# Learned estimates of DFT results (not simulated directly)

Calculations on trigonal I1 Sc1 Te1 (P-3) (carriers: electrons) with ML-HSE06 with spin-orbit coupling where it matters, over all directions yield an average electron effective mass of 1.20 mₑ. Calculations on orthorhombic Bi2 Np1 O8 Y1 (Cmmm) (carriers: electrons) with ML-HSE06 with spin-orbit coupling where it matters, over all directions yield an average electron effective mass of 12.4 mₑ.